| compound | space group | method | result |
|---|---|---|---|
| HfIn4Ga | Cmmm | ML-r2SCAN | interband ε2 at 5 eV 5.20 |
| Na6TiCrNO8 | No. 2 | ML-r2SCAN | μ0M 0.034 T |
| CuAsCl6 | No. 225 | ML-r2SCAN | real dielectric function ε1(633 nm) 2.5 |
| Hf5Y4Rh4 | No. 87 | ML-r2SCAN | Q_LSP (−ε′/ε″) at 633 nm 0.05 |